Output of a DFT surrogate for possibly hypothetical materials (not first-principles results):

- BaGeWO₆ (space group P312, #149): ML-vdW-DF3-opt2 volume per atom 14.6 A^3/atom
- YAl₃N₄ (space group Cm, #8), Zn substituting for Al (Zn_Al): ML-r2SCAN, against HSE06's band edges distance of the deepest charge transition level from the closer band edge 1.12 eV